Surrogate-model predictions

1. HfO2 in Pca21, Mn on Hf's site next to interstitial O: ML-HSE06 pair binding energy (Mn(Hf)• + O(i)• ⇌ (Mn(Hf)–O(i))••, positive if bound) 0.49 eV
2. corundum (Al2O3), Li(i)-H(i) complex: surrogate HSE06 pair binding energy (H(i)′ + Li(i)• ⇌ (H(i)–Li(i))×, positive if bound) 1.07 eV
3. Si, H(i)-Mg(Si) complex: surrogate HSE06 pair binding energy (Mg(Si)′ + H(i)• ⇌ (Mg(Si)–H(i))×, positive if bound) 1.48 eV